film of rhombohedral CdCN₂(01-12) on antiperovskite Sr₃BiN(110) by ML-r2SCAN+rVV10 with HSE06 band edges -> valence band lineup (CdCN₂ measured from Sr₃BiN) -2.61 eV